NbMnB4(001) (#71) was studied in ML-DFT-r2SCAN, where its surface formation energy equals 2.2 J/m^2.

Within ML-DFT-HSE06, K2Cu(H2P2O7)2·2H2O(010) (#2) (from the bulk band edges) is found to have an ionisation energy of 7.8 eV.